GeSb2Te4(0001) [R-3m] covered by PbTiO3(100) [P4mm]
functional: ML-r2SCAN+rVV10
remark: this method failed a lab check
work of separation: 0.40 J/m²

1L-BiOBr/Ru(11-20)
functional: ML-r2SCAN+rVV10 with HSE06 band edges
remark: this method failed a lab check
electron barrier: -0.52 eV